ML-r2SCAN+rVV10 predicts that Ca2ZnCd2Hg3S8 (space group P1, triclinic) (at 300 kelvin) has an isotopically pure lattice thermal conductivity of 0.66 W/(m K).
ML-r2SCAN+U gives Y2Mn2O5 (space group C2/m, monoclinic) (at 300 kelvin) an isotopically pure lattice thermal conductivity of 4.0 W/(m K).